These calculated values have been blurred a little, so none is exact

α-Al2O3, titanium atom occupying an aluminum site paired with zinc on the aluminum site
functional: approximate HSE06
E_C − ε(+1/0): 7.67 eV

baddeleyite-type HfO2, Ca_Hf-Sc_Hf pair
functional: approximate HSE06
remark: the host may rearrange around Ca_Hf–Sc_Hf(0); the host may rearrange around Ca_Hf(0)
binding energy, neutral complex from neutral partners: 0.74 eV

4H-SiC (P63mc), first-neighbour pair formed by a single N interstitial and a single N interstitial
functional: approximate HSE06
0/-2 level relative to the VBM: 3.12 eV

low quartz (SiO2), Al on Si's site next to a vacancy of O
functional: approximate HSE06
binding energy of the pair in charge state -1: 0.06 eV

Hf0.5Zr0.5O2 in hafnia's polar orthorhombic form, with Hf and Zr in alternate (001) planes, Al at a site normally held by Hf in the first coordination shell of one Sc atom in place of a host Hf atom
functional: approximate HSE06
remark: the host may rearrange around Al_Hf–Sc_Hf(+1); the host may rearrange around Al_Hf–Sc_Hf(0)
transition level for +1/0 relative to the VBM: 0.91 eV

wurtzite GaN (P63mc), Sn on the Ga site beside In replacing a Ga atom
functional: approximate HSE06
binding energy of the complex formed via In_Ga(0) + Sn_Ga(+1) → In_Ga–Sn_Ga(+1): 0.12 eV

β-Ga2O3, single Al atom replacing Ga as a nearest neighbour of Fe on the Ga sublattice
functional: approximate HSE06
binding energy for all-neutral constituents: -0.09 eV

silicon, nearest-neighbor pair of a Cr_i interstitial and carbon substituting for silicon
functional: approximate HSE06
reaction energy gain for C_Si(0) + Cr_i(0) → C_Si–Cr_i(0): 0.03 eV

MgO (Fm-3m), Ga_Mg-Ti_Mg pair
functional: approximate HSE06
binding energy with pair and constituents neutral: 0.07 eV

wurtzite AlN, Zr at an Al site paired with interstitial H
functional: approximate HSE06
binding energy (attraction positive) for Zr_Al(+1) + H_i(-1) → Zr_Al–H_i(0): 1.42 eV

bixbyite In2O3, Hf at a site normally held by In paired with Ge on the In sublattice at nearest-neighbour distance
functional: approximate HSE06
pair binding energy for a Fermi level at the host's own trapped hole's level: -0.24 eV